Predictions of a model fitted to DFT for possibly hypothetical materials (not simulated directly)

scandium magnesium oxynitride glass (Mg/(Sc+Mg) = 0.37, N/(N+O) = 0.36) was studied in ML-r²SCAN (remark: a learned potential made the glass), where its predicted energy gap including band tails equals 2.6 eV.

A Zrᵢ center in Zr₃La₄O₁₂ [P1̄] was studied in ML-r2SCAN with HSE06 band edges (remark: further charges may be stable), where its donor level (+/0) above Ev equals 4.8 eV.

Within ML-HSE, Hf₅Ca₂O₁₂ [P1̄] is found to have a high-frequency dielectric constant of 3.8.

Within ML-r2SCAN+rVV10, the (101̄) surface plane of HfUBaS₆ [P2₁/m] is found to have a surface energy σ of 0.5 J/m2.

Fe₂CaCsCl₈ [C2/m] was studied in ML-r2SCAN+U+rVV10, where its predicted electronic band gap equals 0.0 eV.

Within ML-r²SCAN, the (312̄) surface plane of TcZr₈ [C2/m] is found to have a surface energy σ of 1.7 J/m2.

Within ML-r2SCAN+rVV10, Al₁₆O₂₃ [P1] is found to have a me* of 1.1 m_0.

Within ML-r²SCAN, GdLaH₂Cl₄ [P6̄m2] is found to have a predicted electronic band gap of 3.6 eV.

Al₃YCu₄La₂ [P4̄m2] was studied in ML-r²SCAN, where its K0 equals 77 GPa.

Fe₃Al₂Si₄(010) (Cmcm)/Sc₂Te₃(001) (Fddd) was studied in ML-r2SCAN+rVV10 with HSE06 band edges (remark: this method failed a lab check), where its φBn equals 0.2 eV.

Within ML-HSE, TaSnScO₆ [P2₁2₁2₁] is found to have a static dielectric constant of 22.

Within ML-HSE06 + spin-orbit coupling, the junction between Zn₀.₆₂₅Mg₀.₃₇₅O and Al₀.₈₁₂₅In₀.₁₈₇₅N, strained to GaN (101̄0) (remark: this method failed a lab check) is found to have a barrier height for electrons going from Mg₀.₃₇₅Zn₀.₆₂₅O to In₀.₁₈₇₅Al₀.₈₁₂₅N of 0.1 eV.